Surrogate-model predictions

According to ML-predicted DFT-HSE06, Ti on Si's site next to interstitial Na in beta-Si3N4 (P63/m) (remark: shallow levels aren't counted) has a transition level below conduction band (0/-1) of 1.2 eV.